Rough figures, taken from calculations and perturbed at random

Calculations on a complex of Ba on the Hf site and S at an O site in monoclinic HfO2 with approximate HSE06 yield a binding energy of the complex formed via Ba_Hf(-2) + S_O(0) → Ba_Hf–S_O(-2) of 0.43 eV.

With approximate HSE06, we obtain for a complex of a single P atom replacing N and O at a site normally held by N at nearest-neighbour separation in wurtzite GaN a binding energy (positive if they attract) (Fermi level at the conduction band's bottom) of 0.18 eV.

Calculations on an O atom at an interstitial site beside Si substituting for Hf in Hf0.5Zr0.5O2 in hafnia's polar orthorhombic form, with Hf and Zr in alternate (001) planes with approximate HSE06 yield a binding energy for all-neutral constituents of 0.99 eV.

Calculations on interstitial Co atoms [+2] in quartz-type GeO2 (unpaired electrons: 3) with approximate r2SCAN yield a hopping barrier for long-range diffusion (along [0 0 1]) of 0.28 eV.

With approximate HSE06, we obtain for Hf in place of one Al atom next to a N atom occupying an O site in α-Al2O3 a charge-neutral pair binding energy of 4.61 eV.

With approximate HSE06, we obtain for the nearest-neighbour configuration of Zn at a site normally held by Al and the Be-on-Al substitution in wurtzite AlN a ε(+1/0) measured down from the conduction band edge of 5.37 eV.

With approximate HSE06, we obtain for the V_Ga-H_i pair in beta-Ga2O3 in C2/m (remark: the host may rearrange around v_Ga–H_i(+1); v_Ga–H_i can rearrange into a lower defect) an energy of the +1/-1 transition above the valence band top of 1.91 eV.

With approximate HSE06, we obtain for substitutional C on the Si sublattice paired with N substituting for C in 4H-SiC a thermodynamic charge transition level (+1/0) from the valence band of 1.49 eV.